Q: What does ML-r2SCAN give for Sc12Co6Bi (space group Im-3)?
A: The spin polarisation of the current is 19 %.